Compound  Symmetry  Method  Remark  Result
Si5Sc6O14  Amm2  ML-r2SCAN meta-GGA  -  mean electron effective mass 1.34 electron masses
TaNbScOx glass (Ta:Nb:Sc = 49:28:23)  -  ML-r2SCAN+rVV10  a learned potential made the glass  Young's modulus 92 GPa
V4Bi2Te9  C2/m  ML-r2SCAN meta-GGA  -  mean linear thermal expansion at 300 K 15.0 ppm/K
monoclinic Al2 F2 O7 P2  C2, monoclinic  ML-HSE06 hybrid DFT  -  estimated band gap 7.83 eV